A fitted model's guesses for materials that may not exist (not calculations):

We ran ML-HSE on C13H12ClNO [P-1] and found that its electronic permittivity is 2.9.
We ran ML-r²SCAN on Ag2HgO2 [P43212] and found that its electronic permittivity by r2SCAN is 7.1.
When Sr3WO6 [R-3] is calculated with ML-r²SCAN, the electronic permittivity is 3.6.
When Mg2SnSiSb4 [I-4] is calculated with ML-r²SCAN, the electronic permittivity is 11.
When Cs3Pa5Tl2S15 [P3m1] is calculated with ML-r²SCAN, the electronic permittivity by r2SCAN is 6.0.
We ran ML-HSE on Ba2Ca2BiSbO [I4mm] and found that its electronic permittivity is 8.
When MgMn2O(PO4)2 [Pnma] is calculated with ML-HSE, the electronic permittivity is 3.2.
We ran ML-r²SCAN+U and HSE06 on Sr2AlVO5 [Ima2] and found that its electronic permittivity is 3.7.
When Ac2MnV2As2O10 [C2/c] is calculated with ML-HSE, the electronic permittivity is 3.9.
When C8H8Cl2CoN2S2 [C2/c] is calculated with ML-r²SCAN+rVV10 and HSE06, the electronic permittivity is 3.3.
When Ca4HfTi3Ge4O20 [P-1] is calculated with ML-PBE0, the electronic permittivity is 3.7.
We ran ML-HSE on CaBi2S4 [Pnma] and found that its electronic permittivity is 9.